Surrogate-model predictions

Task: estimate the estimated HSE06 result for In substituting for La next to Li substituting for La in hexagonal La2O3 (remark: shallow levels aren't counted).
Answer: ε(-2/-4) referenced to the valence band edge 4.85 eV